Estimates from a network trained on simulations for possibly hypothetical materials.

[ML-DFT-r2SCAN] Ga3Rh5 (space group Cmmm): ε″ (interband, 3 eV) = 13.7
[ML-DFT-r2SCAN] La2RhGe6 (space group P-3m1): ε″ (interband, 3 eV) = 18.4
[ML-DFT-r2SCAN] CaTiGe2 (space group Pnma, orthorhombic): ε″ (interband, 3 eV) = 15.5
[ML-r²SCAN+rVV10] Y3NiSn3 (space group C2/m, monoclinic): ε″ (interband, 3 eV) = 12.5
[ML-DFT-r2SCAN] RuCoB2 (space group Amm2): ε″ (interband, 3 eV) = 14.1
[ML-DFT-r2SCAN] ScTaNbC3 (space group Cmme): ε″ (interband, 3 eV) = 14.1
[ML-DFT-r2SCAN] Y2ScSn3 (space group P4/mmm, tetragonal): ε″ (interband, 3 eV) = 13.7
[ML-DFT-r2SCAN] ScMg5Au2 (space group Immm, orthorhombic): ε″ (interband, 3 eV) = 8.9